Rough figures, taken from calculations and perturbed at random

approximate DFT-HSE06 run on HfO2 (Pca21), Ta on Hf's site next to Y on Hf's site (remark: some electrons of Ta_Hf–Y_Hf(-3) may be the host's own) finished: (−/3−) thermodynamic transition level above the valence band edge = 5.3 eV